README: all listed values are machine-learned estimates of what the stated method would give and should not be cited as calculations or measurements. Some random noise has been added.

In the ML-predicted r²SCAN+rVV10 description of tungsten(110)/B-terminated aluminium diboride-structured scandium diboride (11-21) with 3.6 atoms/nm² of H between film and substrate (remark: this method has passed no lab check, and failed one on pairs that react), the impurity-modified work of separation is 4.4 J m-2.
Note that the ML-predicted HSE06 binding energy (positive if they attract) (between neutral defects) for the complex formed by a substitutional aluminum impurity and an interstitial nickel atom in diamond-cubic germanium is 0.8 eV.
With the ML-predicted r2SCAN functional, the dopant segregation energy (positive if the dopant prefers the semiconductor interior to every interface site) for Bi on a host lattice site at the interface that silicon(110) forms with rhodium silicide (remark: an idealized interface) works out to -0.98 eV.
Method: ML-predicted HSE06; property: stepwise interstitial binding energy; structure: the defect in α-Ge made by adding an extra Pt atom between lattice sites to a vacancy decorated with four Be on adjacent substitutional sites (remark: all defects neutral); value: 3.65 eV.
Entry for Sb on the Si sublattice at the interface that silicon(001) forms with osmium (hcp) (remark: an idealized interface): ML-predicted r2SCAN dopant segregation energy = -1.40 eV.
For F on O's site next to H on O's site in rutile SnO2 (P42/mnm), ML-predicted HSE06 gives the binding energy (positive if they attract) (between neutral defects) as about 0.9 eV.
The ML-predicted HSE06 value of the pair binding energy (isolated defects minus complex) for neutral pair from neutral constituents for La on Ga's site next to interstitial Sc in InGaZnO4 (P2/m, an ordered alloy) is 0.5 eV.
Checked the ML-predicted HSE06 binding energy (positive if they attract) (between neutral defects) for vanadium at an interstitial site next to sodium at the gallium position in zinc-blende gallium antimonide and got 1.64 eV.
When the a-Ta<sub>0.7</sub>La<sub>0.3</sub>O<sub>2.2</sub>/silicon(001) heterointerface hosting an extra Al atom between lattice sites (remark: an idealized interface; a learned potential made the glass) is treated with ML-predicted r2SCAN, the interfacial dopant segregation energy is -2.7 eV.
In ML-predicted HSE06, the binding energy of the complex for neutral pair from neutral constituents (energy released on pairing) associated with a fluorine–cobalt defect pair (F<sub>C</sub>–Co<sub>C</sub>) in C (Fd-3m) is 5.66 eV.
The E_b (positive if bound) for neutral defects for a nearest-neighbor Pd_Si–Cuᵢ pair in diamond cubic elemental silicon, according to ML-predicted HSE06, is about 1.9 eV.
The predicted relaxed interfacial work of separation for indium(101)/cubic perovskite-structured strontium molybdate(IV) (110) with 7.2 atoms/nm² of F between film and substrate (remark: this method has passed no lab check, and failed one on pairs that react), using ML-predicted r²SCAN+rVV10, is about 0.6 J m-2.
Within ML-predicted HSE06, the total vacancy-dopant binding energy for the dopant-decorated vacancy InN2V in diamond cubic elemental silicon (remark: all defects neutral) comes to 6.7 eV.
As for Cu_Ge–Se_Ge in α-germanium, the pair binding energy (> 0 is attractive) for neutral pair from neutral constituents with ML-predicted HSE06 comes out at 1.7 eV.
